ML-DFT (PBEsol) gives tetragonal IrPt2 in I4/mmm a phonon-limited resistivity at 300 K of 9.0 μΩ cm. ML-DFT (PBEsol) predicts that RuCo3 in Fm-3m has a phonon-limited resistivity at 300 K of 10.6 μΩ cm. ML-r2SCAN meta-GGA gives orthorhombic Ba3Ga11Ru8 in Cmm2 a phonon-limited resistivity at 300 K of 122 μΩ cm. ML-r2SCAN meta-GGA predicts that tetragonal Nb3Sr2 in I4/mmm has a phonon-limited resistivity at 300 K of 42.5 μΩ cm. ML-r2SCAN meta-GGA gives orthorhombic BaCu2Sb2Sr in Pmma a phonon-limited resistivity at 300 K of 62 μΩ cm. ML-DFT (PBEsol) predicts that CoFeSe4 in P21/c has a phonon-limited resistivity at 300 K of 78 μΩ cm. ML-DFT (PBEsol) gives hexagonal Fe6NZn2 in P-62m a phonon-limited resistivity at 300 K of 30.2 μΩ cm. ML-r2SCAN meta-GGA gives monoclinic Al3HfMgPtZr14 in Cm a phonon-limited resistivity at 300 K of 140 μΩ cm.